# Machine-learning estimates for known or invented materials (not calculations)

Within ML-r2SCAN, Ag3Ba2S5 [Ibam, #72] is found to have a reflectance (550 nm) of 12.0 %.
AlMgMo2Sc4 [R-3m, #166] was studied in ML-r2SCAN, where its reflectance (550 nm) equals 53.2 %.